About these data: all values are estimated by a machine-learned model of the named method and are neither calculated nor measured. Some random noise has been added.

The ML-HSE06 prediction for the vacancy-dopant cluster binding energy (amount by which the neutral cluster lies below all its isolated neutral parts) of a vacant site bordered by one Bi and three C in substitutional positions in Si is about 3.9 eV.
In this work, the impurity-modified work of separation for Ta(110) on Al-ended Ti2AlN(0001) (211 MAX structure) with Cl at a coverage of 1/2 ML where the two meet (remark: this method has passed no lab check, and failed one on pairs that react) at the ML-r2SCAN+rVV10 level is about 0.40 J/m².
Within the ML-HSE06 approximation, the pair dissociation energy (energy needed to split the neutral pair into isolated neutral defects) for Hf occupying one Ce site directly beside F at an interstitial site in CeO2 takes the value 2.5 eV.
ML-HSE06 predicts the binding energy (energy released when two neutral defects form a neutral pair) for B occupying one Mg site with an extra C atom between lattice sites as its nearest neighbour in rock-salt MgO to be 6.0 eV.
System: an interstitial Mn atom where Pt2Sn3 meets Si(110) (remark: an idealized interface); functional: ML-r2SCAN; segregation energy (energy change on moving the dopant from inside the semiconductor to its most stable interface site): -1.61 eV.
With exchange and correlation described by ML-HSE06, the pair binding strength (energy by which the neutral pair lies below its separate neutral constituents) for Pt at an interstitial site in the first coordination shell of Br at a site normally held by O in α-quartz SiO2 is 1.3 eV.
The ML-HSE06 result for the defect binding energy (pair and separate parts all uncharged, positive means bound) of the Mn_i defect directly beside one Zr atom in an interstitial position in germanium is 1.9 eV.
